- B₅BiSb₄ (space group R3m, no. 160): ML-HSE06+D3 estimated Eg^dir 1.69 eV
- vanadium manganese germanide (V₄Mn₂Ge₅) (space group Ibam, no. 72): ML-r2SCAN energy by which FM order is favored over the best competing order -53 meV per magnetic atom
- Ag₂GeHgS₂Se₂ (space group C2, no. 5): ML-r2SCAN maximum longitudinal piezoelectric voltage coefficient g33* 112 mV m/N
- Sc2AlNbO6 (space group R3): ML-r2SCAN+U F_vib(50 K) 70.5 meV atom⁻¹
- Ba₂CoGe₄IrVZr (space group I4̄m2, no. 119): ML-r2SCAN ratio of bulk to shear moduli (K/G) 1.70
- BaEr2Ga2O7 (space group C2): ML-r2SCAN (k_t²)_max 1.05 %
- intermetallic CeMg₂Ag (space group Cmcm, no. 63): ML-r2SCAN real part ε1 of the complex permittivity for 633 nm light -11.6
- zinc manganese indium selenide (ZnMnIn₄Se₈) (space group P4̄, no. 81): ML-r2SCAN+rVV10 and HSE06 largest effective transverse piezoelectric coefficient of a clamped film 0.237 C/m²